Estimates only: a machine-learned model predicted what each named method would give, and no value below is a calculation or measurement. Some random noise has been added.

This section concerns SiGe, ordered as zinc blende (the real alloy is random) containing one Mg atom in place of a host Ge atom and an extra C atom between lattice sites as nearest neighbours (remark: all defects neutral), whose defect-defect binding energy in ML-predicted HSE06 is 2.5 eV.
Evaluating the work of adhesion (energy per area to part the interface into relaxed surfaces, leaving the impurity where the energy is lower) for the Al(111)/AlN(10-10) (wurtzite structure) junction incorporating a sheet density of 1.3e15 S atoms per cm² (remark: not checked against measurements) with ML-predicted r2SCAN gives 0.90 J/m2.
In ML-predicted HSE06, the association energy (energy released on pairing, with all species neutral) associated with a single B atom replacing Si paired with substitutional Hf on the Ge site at nearest-neighbour distance in SiGe is about 0.8 eV.
System: Rh2Si on Si(110) with the Ga_Si substitutional defect at the interface (remark: an idealized interface); functional: ML-predicted r2SCAN; segregation energy (dopant energy at the best interface site minus that inside the semiconductor): -0.8 eV.
